Machine-learning estimates, not calculations

Y(0001)/zircon-type ZrSiO4(100)
functional: ML-r2SCAN+rVV10
remark: this method failed a lab check: a work of adhesion's change between two substrates
ideal work of separation (W_sep): 1.91 J m-2

film of Pbca ZnSb(010) on R-3m SrCN2(11-20)
functional: ML-r2SCAN+rVV10
separation work: 0.54 J m-2

Pd(001)/monazite-type LaPO4(010)
functional: ML-r2SCAN+rVV10
remark: this method failed a lab check: a work of adhesion's change between two substrates
ideal work of separation (W_sep): 0.78 J m-2

film of Pm-3m NiAl(110) on P6_3/mcm Zr5Si3(10-10)
functional: ML-r2SCAN+rVV10
separation work: 3.5 J m-2

film of Cmcm Y3Ge4(001) on P6/mmm NdGa2(0001)
functional: ML-r2SCAN+rVV10
separation work: 2.14 J m-2

film of Cmcm HfSi2(001) on Fm-3m KCl(100)
functional: ML-r2SCAN+rVV10
remark: this method failed a lab check: work of separation
separation work: 0.38 J m-2

film of C2/c Ta6S(10-1) on P6_3/mmc Tm(0001)
functional: ML-r2SCAN+rVV10
separation work: 3.05 J m-2

Fm-3m TbN(100) on P2/c MgWO4(110)
functional: ML-r2SCAN+rVV10
separation work: 1.3 J m-2

film of I4/mcm Fe2B(101) on R-3m RbTbSe2(10-11)
functional: ML-r2SCAN+rVV10
remark: this method failed a lab check: work of separation
separation work: 0.88 J m-2

P-3m1 Ni2In3(10-10) on P-3c1 Mg4Ta2O9(0001)
functional: ML-r2SCAN+rVV10
remark: this method failed a lab check: work of separation
separation work: 1.06 J m-2

Fd-3m YPt2(100) on P-3m1 SiTe2(0001)
functional: ML-r2SCAN+rVV10
separation work: 2.09 J m-2

film of P6_3/mmc Mg(10-10) on P6/mmm YB2(10-11)
functional: ML-r2SCAN+rVV10
separation work: 1.74 J m-2

film of I4/mcm Nb5Si3(100) on P4/mbm RbAlF4(001)
functional: ML-r2SCAN+rVV10
remark: this method failed a lab check: work of separation
separation work: 0.26 J m-2

film of Pm-3m SmRh(111) on I4/mmm NbPd3(112)
functional: ML-r2SCAN+rVV10
separation work: 3.41 J m-2

Ccce AuSn4(010) on Pa-3 RuTe2(100)
functional: ML-r2SCAN+rVV10
remark: this method failed a lab check: work of separation
separation work: 0.94 J m-2

K(110)/cubic perovskite-type SrVO3(110)
functional: ML-r2SCAN+rVV10
remark: this method has passed no lab check, and failed one on pairs that react
ideal work of separation (W_sep): 0.83 J m-2

film of Fm-3m NiSi2(110) on P-31m Ta2N(10-10)
functional: ML-r2SCAN+rVV10
separation work: 3.03 J m-2

film of Im-3m Nb(111) on Fm-3m Cu(111)
functional: ML-r2SCAN+rVV10
separation work: 3.37 J m-2

film of R-3 Mo3Te4(11-20) on C2/m TaTe2(20-1)
functional: ML-r2SCAN+rVV10
separation work: 0.36 J m-2

film of C2/c Nb2O5(100) on R-3 ZnSnF6(01-12)
functional: ML-r2SCAN+rVV10
separation work: 0.67 J m-2

Co(0001)/C40-type TaSi2(10−11)
functional: ML-r2SCAN+rVV10
remark: this method has passed no lab check, and failed one on pairs that react
ideal work of separation (W_sep): 3.91 J m-2

film of Cmcm YSi(010) on Fm-3m Al(111)
functional: ML-r2SCAN+rVV10
separation work: 1.84 J m-2

I4/mmm Hf3Te2(001) on P63/mmc Ti2GaC(0001)
functional: ML-r2SCAN+rVV10
separation work: 2.29 J m-2

film of Pn-3m SiC2N4(100) on I4/mmm OsAl2(001)
functional: ML-r2SCAN+rVV10
separation work: 1.25 J m-2

film of I4/mcm Ta2B(101) on P-3m1 SiTe2(10-10)
functional: ML-r2SCAN+rVV10
separation work: 3.4 J m-2

Fdd2 Y3Ge5(001) on Fd-3m HfW2(100)
functional: ML-r2SCAN+rVV10
separation work: 3.72 J m-2

P63/mmc TiSe(10-10) on P42/mnm NiF2(100)
functional: ML-r2SCAN+rVV10
remark: this method failed a lab check: work of separation
separation work: 0.44 J m-2

film of P-6m2 LiPd(0001) on R-3m Ca2PI(10-14)
functional: ML-r2SCAN+rVV10
remark: this method failed a lab check: work of separation
separation work: 1.3 J m-2

Ti(0001)/trigonal boria-type B2O3(01−11)
functional: ML-r2SCAN+rVV10
remark: this method failed a lab check: a work of adhesion's change between two substrates
ideal work of separation (W_sep): 1.38 J m-2

film of P-3m1 Ti2O(0001) on R-3m Al4C3(0001)
functional: ML-r2SCAN+rVV10
remark: this method failed a lab check: work of separation
separation work: 2.26 J m-2

Fm-3m Pd(100) on C2/c Li3TaO4(001)
functional: ML-r2SCAN+rVV10
remark: this method failed a lab check: work of separation
separation work: 1.14 J m-2

P63/mcm Sc5Ge3(0001) on P42/mnm ZnF2(100)
functional: ML-r2SCAN+rVV10
remark: this method failed a lab check: work of separation
separation work: 1.76 J m-2